Machine-learning estimates, not calculations

ML-estimated HSE06 hybrid DFT gives Be on Si's site next to interstitial H in diamond cubic Si (space group Fd-3m) a complex binding energy for Be_Si^{2-} + H_i^{+} ⇌ (Be_Si-H_i)^{-} (positive = bound) of 1.59 eV.